Machine-learning estimates for materials that may not exist (not first-principles results)

ThSrK2S4 in P2/m by ML-r²SCAN + spin-orbit coupling => conduction spin splitting 0.0 meV
Ra3Ba9Ge4O4 in R3m by ML-r²SCAN + spin-orbit coupling => conduction spin splitting 0.1 meV
TaCs7O6 in R3 by ML-r²SCAN + spin-orbit coupling => conduction spin splitting 0.0 meV
Cs2AgAsO4 in P42/mmc by ML-r²SCAN + spin-orbit coupling => conduction spin splitting 0.0 meV
BaSiP2 in I-42d by ML-r²SCAN + spin-orbit coupling => conduction spin splitting 0.1 meV
Al2Sr3O5Br2 in I4/mmm by ML-r²SCAN + spin-orbit coupling => conduction spin splitting 0.0 meV
K2LiAlBi2 in Ibam by ML-r²SCAN + spin-orbit coupling => conduction spin splitting 0.0 meV
Fr3MgZnCdF9 in P-1 by ML-r²SCAN + spin-orbit coupling => conduction spin splitting 0.0 meV
C24H32Sc4O6 in P-1 by ML-r²SCAN + spin-orbit coupling => conduction spin splitting 0.0 meV
NH4PbF3 in R3m by ML-r²SCAN + spin-orbit coupling => conduction spin splitting 110.6 meV
Ti3MgLa2Sr2O12 in Cmm2 by ML-r²SCAN + spin-orbit coupling => conduction spin splitting 0.0 meV
CuZrMgYCe2N6 in Cmcm by ML-r²SCAN + spin-orbit coupling => conduction spin splitting 0.0 meV
BiGaO5C in C2/m by ML-r²SCAN + spin-orbit coupling => conduction spin splitting 0.0 meV
BaSr2Li3Se3F3 in C2 by ML-r²SCAN + spin-orbit coupling => conduction spin splitting 0.1 meV
RbGaBP2O9H in P21/c by ML-r²SCAN + spin-orbit coupling => conduction spin splitting 0.0 meV
C10H13CuN3O6 in P-3 by ML-r²SCAN + spin-orbit coupling => conduction spin splitting 0.0 meV
C7H16F2O4S in P-1 by ML-r²SCAN + spin-orbit coupling => conduction spin splitting 0.0 meV
BiTeS in C2/m by ML-r²SCAN + spin-orbit coupling => conduction spin splitting 0.0 meV
Zr15MoO32 in P1 by ML-r²SCAN + spin-orbit coupling => conduction spin splitting 0.3 meV
Cs2CeN6O18 in P21/c by ML-r²SCAN + spin-orbit coupling => conduction spin splitting 0.0 meV
TiZnBa2Se5 in Cmc21 by ML-r²SCAN + spin-orbit coupling => conduction spin splitting 0.1 meV
MnHf3Ba4O12 in P63/mmc by ML-r²SCAN + spin-orbit coupling => conduction spin splitting 0.0 meV
GdI3 (gadolinium iodide) in R-3 by ML-r²SCAN + spin-orbit coupling => conduction spin splitting 0.0 meV
SnSc2S4 in Cmcm by ML-r²SCAN + spin-orbit coupling => conduction spin splitting 0.0 meV
MgWO4 in Cmmm by ML-r²SCAN + spin-orbit coupling => conduction spin splitting 0.0 meV
Fr4RbH5 in R-3m by ML-r²SCAN + spin-orbit coupling => conduction spin splitting 0.0 meV
TaFr2F7 in P21/c by ML-r²SCAN + spin-orbit coupling => conduction spin splitting 0.0 meV
C14H8N6S2 in P-1 by ML-r²SCAN + spin-orbit coupling => conduction spin splitting 0.0 meV
Y5Al11O24 in C2 by ML-r²SCAN + spin-orbit coupling => conduction spin splitting 0.0 meV
In5SbS6 in P21/m by ML-r²SCAN + spin-orbit coupling => conduction spin splitting 0.0 meV
Hf2Pb3S7 in Cmc21 by ML-r²SCAN + spin-orbit coupling => conduction spin splitting 17.6 meV
Zn3GeS2F6 in P-3m1 by ML-r²SCAN + spin-orbit coupling => conduction spin splitting 0.0 meV